Estimated by a model fitted to DFT

compound, method, remark, result
P4/mbm Nb3B2(110) on Fm-3m TaC(100), ML-r²SCAN+rVV10, -, interface separation energy 3.85 J m-2
Pt3Si(10-1) [C2/m]/HoS(100) [Fm-3m] stack, ML-r²SCAN+rVV10, -, interface separation energy 2.25 J m-2
RbHoO2(10-14) [R-3m]/AlTaO4(010) [Pbcn] stack, ML-r²SCAN+rVV10, -, interface separation energy 1.18 J m-2
ZrTe5(010) [Cmcm]/BaO2H2(001) [P2_1/c] stack, ML-r²SCAN+rVV10, this method failed a lab check: work of separation, interface separation energy 0.29 J m-2
V(100) [Im-3m]/Y2O3(110) [Ia-3] stack, ML-r²SCAN+rVV10, this method failed a lab check: work of separation, interface separation energy 1.9 J m-2
I-42d AgGaS2(101) on I4/mmm Sr2ZnN2(001), ML-r²SCAN+rVV10, -, interface separation energy 0.68 J m-2
NbP(101) [I4_1md]/NbIr(100) [P4/mmm] stack, ML-r²SCAN+rVV10, -, interface separation energy 4.29 J m-2
Pm-3m LaPd3(110) on I-42m Cu2CdGeTe4(001), ML-r²SCAN+rVV10, this method failed a lab check: work of separation, interface separation energy 1.89 J m-2
Cr3Si(110) [Pm-3n]/TbHg(110) [Pm-3m] stack, ML-r²SCAN+rVV10, -, interface separation energy 3.48 J m-2
SbI3(01-12) [R-3]/PtS(112) [P4_2/mmc] stack, ML-r²SCAN+rVV10, -, interface separation energy 0.72 J m-2
Pm-3m Ni3Si(111) on Fd-3m C(111), ML-r²SCAN+rVV10, this method failed a lab check: work of separation, interface separation energy 5.63 J m-2
Pb(001) on BaO-ended BaTiO3(001) (cubic perovskite structure), ML-r²SCAN+rVV10, this method failed a lab check: a work of adhesion's change between two substrates, work of interfacial separation per unit area 0.4 J m-2
Ni3Sn4(001) [C2/m]/CuSe2(001) [Pnnm] stack, ML-r²SCAN+rVV10, -, interface separation energy 1.37 J m-2
I41/a ZrGeO4(001) on R-3m SrZrN2(10-14), ML-r²SCAN+rVV10, -, interface separation energy 1.88 J m-2
Fm-3m K2O(111) on R-3m Ba2PCl(0001), ML-r²SCAN+rVV10, -, interface separation energy 0.29 J m-2
P63/mmc Ru(10-10) on Pna21 ZnCl2(100), ML-r²SCAN+rVV10, this method failed a lab check: work of separation, interface separation energy 1.3 J m-2